| Compound | Space group | System | Theory | Remark | Formation energy in the +2 charge state with the Fermi level at the valence band maximum [eV] |
|---|---|---|---|---|---|
| NiSiS3 | Cmc2_1, #36 | Tb substitutional on Ni, at the allowed chemical potentials that minimize its formation energy | ML-r2SCAN+rVV10 with HSE06 band edges | further charges may be stable | 0.94 |
| monoclinic Zn3Se2Te | Cc | V_Zn, in the growth environment that most promotes this defect | ML-r2SCAN+rVV10 with HSE06 band edges | further charges may be stable | 2.14 |
| rhombohedral Ba3ZnPtO6 | R-3c | Pt_Zn, in the growth environment that most promotes this defect | ML-r2SCAN with HSE06 band edges | further charges may be stable | -0.88 |
| cubic In3AlAs4 | P-43m | As_i, in the growth environment that most promotes this defect | ML-r2SCAN+rVV10 with HSE06 band edges | further charges may be stable | 2.30 |
| Zr3N4 | P63/m | N vacancy, in the growth that favours it most | ML-r2SCAN with HSE06 band edges | further charges may be stable | -1.66 |
| tetragonal Zr3TiO8 | I-42m | O_i, in the growth environment that most promotes this defect | ML-r2SCAN with HSE06 band edges | further charges may be stable | 0.84 |
| monoclinic Li6Ag2B7AsS19 | C2 | S_Ag, in the growth environment that most promotes this defect | ML-r2SCAN+rVV10 with HSE06 band edges | further charges may be stable | 0.56 |
| orthorhombic BaIn2Se4 | Fddd | N_Se, in the growth environment that most promotes this defect | ML-r2SCAN+rVV10 with HSE06 band edges | further charges may be stable | 2.80 |